Output of a DFT surrogate for known or invented materials.

RaNb2O6 in #55, radium vacancy hopping, ion charge: 2, path: the easiest / ML-r²SCAN on a learned potential's paths / migration barrier: 3.14 eV